Li3Al3Ti6O16 (P2_1) / ML-HSE / predicted E_gap: 1.72 eV
Li2Sn2Se5 (Cmcm) / ML-HSE / predicted E_gap: 1.56 eV